1. ordered BaSe0.5Te0.5 in R-3m, rhombohedral: ML-r²SCAN+rVV10 hydrostatic pressure coefficient of the energy gap -54 meV/GPa
2. KH2PO3S in Cm, monoclinic: ML-r2SCAN meta-GGA hydrostatic pressure coefficient of the energy gap 149 meV/GPa
3. lanthanum nickel oxide (La2Ni2O5) in P42/m, tetragonal: ML-r²SCAN+U hydrostatic pressure coefficient of the energy gap 8 meV/GPa
4. PdGeSbO6 in C2/c, monoclinic: ML-r²SCAN+U hydrostatic pressure coefficient of the energy gap -16 meV/GPa
5. TlNb2O2Cl7 in Pmmn: ML-r²SCAN+U+rVV10 hydrostatic pressure coefficient of the energy gap -84 meV/GPa
6. sodium magnesium manganese oxide (Na2MgMn2O6) in R-3, rhombohedral: ML-r²SCAN+U hydrostatic pressure coefficient of the energy gap 24 meV/GPa
7. tin copper scandium sulfide (SnCuScS3) in Cmcm, orthorhombic: ML-r2SCAN meta-GGA hydrostatic pressure coefficient of the energy gap -17 meV/GPa
8. tin vanadium oxide (SnVO4) in I41/a, tetragonal: ML-r²SCAN+U hydrostatic pressure coefficient of the energy gap -4 meV/GPa
9. calcium cadmium sulfide (CaCd4S5) in P3m1, trigonal: ML-r2SCAN meta-GGA hydrostatic pressure coefficient of the energy gap 32 meV/GPa
10. Rb2TiFe2SnTe10 in C2/c: ML-r²SCAN+rVV10 hydrostatic pressure coefficient of the energy gap -44 meV/GPa
11. C24H28V2O6 in P-1, triclinic: ML-r²SCAN+rVV10 hydrostatic pressure coefficient of the energy gap -28 meV/GPa
12. lanthanum indium oxide (La3InO6) in R-3, rhombohedral: ML-r2SCAN meta-GGA hydrostatic pressure coefficient of the energy gap 38 meV/GPa